Machine-learning estimates, not calculations

compound, theory, remark, work of separation [J/m²]
Fm-3m Ir(111) on Im-3m W(100), estimated r²SCAN+rVV10, -, 6.19
cubic LaMg2(111)/tetragonal Hf2Si(211) junction, estimated r²SCAN+rVV10, -, 2.32
hexagonal ScB2(0001)/cubic HfW2(111) junction, estimated r²SCAN+rVV10, -, 8.57
pyrite-type PdAs2(100)/cubic Ir(100) junction, estimated r²SCAN+rVV10, -, 3.46
CrB-type NiB(010)/cubic LuS(100) junction, estimated r²SCAN+rVV10, -, 2.11
I4/mcm Co2B(101) on Fm-3m VN(100), estimated r²SCAN+rVV10, -, 2.73
hexagonal YCu5(10-10)/cubic ZrIr3(100) junction, estimated r²SCAN+rVV10, -, 4.6
Fm-3m Cs2SnCl6(110) on Fm-3m Cs2PbCl6(110), estimated r²SCAN+rVV10, -, 0.33
orthorhombic YGe(001)/cubic MgAu(110) junction, estimated r²SCAN+rVV10, -, 1.6
tetragonal TiSb2(110)/fcc Cu(100) junction, estimated r²SCAN+rVV10, -, 2.23
α-Al(110)/cubic Laves phase ZrW2(100) junction, estimated r²SCAN+rVV10, -, 4.53
α-Th(100)/cubic YMg(100) junction, estimated r²SCAN+rVV10, -, 1.78
P4/nmm ZrSiSe(001) on P63/mmc Tl(10-11), estimated r²SCAN+rVV10, -, 0.56
cubic TmAu(111)/cubic NbN(100) junction, estimated r²SCAN+rVV10, -, 2.02
tetragonal Nb4N5(100)/tetragonal Sr4As2O(101) junction, estimated r²SCAN+rVV10, this method failed a lab check: work of separation, 1.16
fcc Pd(111)/trigonal SrMg2N2(10-11) junction, estimated r²SCAN+rVV10, this method failed a lab check: work of separation, 1.75